Estimated by a model fitted to DFT

ML-estimated r2SCAN+rVV10 predicts that Pnma IrSi(011) on P-6m2 MoP(10-11) has an ideal work of separation (W_sep) of 3.15 J m-2. ML-estimated r2SCAN+rVV10 predicts that ScPd₃(100) [Pm3̄m]/MgAl₂O₄(110) [Fd3̄m] (remark: this method failed a lab check: work of separation) has an ideal work of separation (W_sep) of 1.74 J m-2. ML-estimated r2SCAN+rVV10 predicts that Cu₂GeTe₃(101) [Imm2]/Nb₃Sn(111) [Pm3̄n] has an ideal work of separation (W_sep) of 3.05 J m-2. ML-estimated r2SCAN+rVV10 gives Au(110) [Fm3̄m]/NdGa₂(101̄1) [P6/mmm] an ideal work of separation (W_sep) of 2.66 J m-2.